formula, theory, interfacial energy per unit area (γ_int) [J/m²]
Nb₃Ga/GaP(001) interface, ML-r²SCAN, 0.28
Ba/InAs(001) interface, ML-r²SCAN, -2.88
Pt on SiGe(001), ML-r²SCAN, -3.45
Ru on AlGaSb2(001), ML-r²SCAN, 0.90
Rh₂Si/BeTe(110) interface, ML-r²SCAN, 1.14
Fe/6H-SiC(0001) interface, ML-r²SCAN, 4.31
NbN/CdZnTe₂(110) interface, ML-r²SCAN, 0.58
V₃Pd/InAlP₂(001) interface, ML-r²SCAN, 0.02
Rh2Sb on H-terminated diamond(110), ML-r²SCAN, 0.13
NbZn3 on BeTe(001), ML-r²SCAN, 0.99
Zr₃Au/InAlP₂(110) interface, ML-r²SCAN, -0.61
Er₂Pt/SiGe(110) interface, ML-r²SCAN, -0.19
Ti₃Pt₅/β-Ga₂O₃(2̄01) interface, ML-r²SCAN, -0.29
AuCu₃/Ge(111) interface, ML-r²SCAN, 0.73
ZrPd₃/Si(110) interface, ML-r²SCAN, 0.69
ZrSi/GaN(101̄0) interface, ML-r²SCAN, 1.02
Li/In₂AsP(001) interface, ML-r²SCAN, -2.87
CaGe/Ge(111) interface, ML-r²SCAN, 0.53
ZrZn₂/Si(110) interface, ML-r²SCAN, 0.28
Ni/CdSe(0001̄) interface, ML-r²SCAN, 1.15
HfIr₃/InGaAs₂(110) interface, ML-r²SCAN, 0.85
PtIn₂/6H-SiC(0001) interface, ML-r²SCAN, 1.74
Cd/ZnO(101̄0) interface, ML-r²SCAN, 0.71
"FeB₄/Si(111) interface, with Pd segregated at the interface", ML-r²SCAN, 0.95